Surrogate-model predictions

Formula & Method & Remark & Result \\
\hline
Im-3m W(110) on P21/m Ir4Si5(001) & surrogate r²SCAN+rVV10 & - & ideal work of separation (W$_{sep}$) 4.35 J m⁻² \\
Pm-3m YAg(110) on Fm-3m Li2Se(110) & surrogate r²SCAN+rVV10 & this method failed a lab check: work of separation & ideal work of separation (W$_{sep}$) 0.86 J m⁻² \\
Pd (111) coating on rock salt-type TiC (110) & surrogate r²SCAN+rVV10 & this method has passed no lab check, and failed one on pairs that react & separation work 4.36 J m⁻² \\
hexagonal BaAgSb (10$\bar{1}$0)/SnSe (100) [Pnma] interface & surrogate r²SCAN+rVV10 & - & ideal work of separation (W$_{sep}$) 0.73 J m⁻² \\
Ag (001) coating on tugarinovite-type WO$_2$ (100) & surrogate r²SCAN+rVV10 & this method has passed no lab check, and failed one on pairs that react & separation work 1.15 J m⁻² \\
Pm-3m Fe4N(111) on P4/mmm CoPt(100) & surrogate r²SCAN+rVV10 & - & ideal work of separation (W$_{sep}$) 4.86 J m⁻² \\
cubic RbCaF$_3$ (110)/rhombohedral CuGaO$_2$ (01$\bar{1}$2) interface & surrogate r²SCAN+rVV10 & - & ideal work of separation (W$_{sep}$) 1.07 J m⁻² \\
Fm-3m PtIn2(110) on Fm-3m PbTe(100) & surrogate r²SCAN+rVV10 & this method failed a lab check: work of separation & ideal work of separation (W$_{sep}$) 0.83 J m⁻² \\